Bi3InSn2Se8 in C2/m, Br_Se defect; ML-hybrid DFT (HSE06) (remark: further charges may be stable); transition level above valence band (+1/0) 0.66 eV
GaAl4As5 in Imm2, As_Al defect; ML-r²SCAN with HSE06 band edges (remark: further charges may be stable); transition level above valence band (+1/0) 1.05 eV
Be2Ge2As3P in C2, Ge vacancy; ML-hybrid DFT (HSE06) (remark: further charges may be stable); transition level above valence band (+1/0) 0.14 eV
ZrGe2O6 in C2/c, Nb on Zr's site; ML-hybrid DFT (HSE06) (remark: further charges may be stable); transition level above valence band (+1/0) 4.09 eV
Ca3Al2P4 in C2/c, Mg_Al defect; ML-r²SCAN with HSE06 band edges (remark: further charges may be stable); transition level above valence band (+1/0) 0.01 eV
NaBaYCl6 in P-31c, F_Cl defect; ML-r²SCAN+rVV10 with HSE06 band edges (remark: further charges may be stable); transition level above valence band (+1/0) 1.58 eV
YSc2N3 in P-3m1, Sc_i defect; ML-r²SCAN with HSE06 band edges (remark: further charges may be stable); transition level above valence band (+1/0) 0.85 eV
CaMg5As4 in P-3m1, Al on Mg's site; ML-r²SCAN with HSE06 band edges (remark: further charges may be stable); transition level above valence band (+1/0) 1.54 eV
MgZnSi2As4 in P-43m, V_Si defect; ML-hybrid DFT (HSE06) (remark: further charges may be stable); transition level above valence band (+1/0) 0.45 eV
LiMgAl3Si9O24 in R3, Li_i defect; ML-DD-RSH-CAM (remark: further charges may be stable); transition level above valence band (+1/0) 8.42 eV
SbO(AsO4) in P212121, Au_Sb defect; ML-hybrid DFT (HSE06) (remark: further charges may be stable); transition level above valence band (+1/0) 1.15 eV
SrMg3Sn2S8 in C2, Mg on Sn's site; ML-hybrid DFT (HSE06) (remark: further charges may be stable); transition level above valence band (+1/0) 0.84 eV